Machine-learning estimates, not calculations

compound & functional & remark & work of separation [J/m²] \\
\hline
Pnma Sr2Sn(100) on Pcca BiGaO3(100) & ML-r2SCAN+rVV10 & - & 1.58 \\
tetragonal Mo₃B₂(201)/hexagonal Nb₃Se₄(101̄0) interface & ML-r2SCAN+rVV10 & - & 2.08 \\
orthorhombic Pd₃Te₂(021)/cubic Li₂S(111) interface & ML-r2SCAN+rVV10 & this method failed a lab check: work of separation & 0.65 \\
rhombohedral Bi(011̄2)/hexagonal Ti₂GaC(0001) interface & ML-r2SCAN+rVV10 & - & 3.07 \\
orthorhombic Nb₂B₃(111)/hexagonal Zn(0001) interface & ML-r2SCAN+rVV10 & - & 2.33 \\
P6/mmm AlB2(10-11) on F-43m CuI(111)B & ML-r2SCAN+rVV10 & this method failed a lab check: work of separation & 0.48 \\
hexagonal WS₂(0001)/cubic CdS(100) interface & ML-r2SCAN+rVV10 & - & 0.29 \\
rhombohedral CdCl₂(0001)/cubic PbTe(111) interface & ML-r2SCAN+rVV10 & - & 0.14 \\
B2 ErMg(111)/orthorhombic IrGe(101) interface & ML-r2SCAN+rVV10 & - & 3.46 \\
hexagonal HfB₂(101̄1)/fcc Co(111) interface & ML-r2SCAN+rVV10 & - & 4.26 \\
Bi(0001) on top of RhSi(001) & ML-r2SCAN+rVV10 & this method has passed no lab check, and failed one on pairs that react & 0.97 \\
cubic ZrN(100)/PbFCl-type LaSF(001) interface & ML-r2SCAN+rVV10 & this method failed a lab check: work of separation & 1.07 \\
hexagonal La(0001)/fluorite-type NiSi₂(111) interface & ML-r2SCAN+rVV10 & - & 3.26 \\
tetragonal SrTiN₂(001)/cubic KTaO₃(110) interface & ML-r2SCAN+rVV10 & - & 0.93 \\
body-centered tetragonal In(101)/cubic K₂PtCl₆(111) interface & ML-r2SCAN+rVV10 & this method failed a lab check: work of separation & 0.41 \\
fcc Ni(100)/trigonal IrGe₄(101̄0) interface & ML-r2SCAN+rVV10 & - & 3.64 \\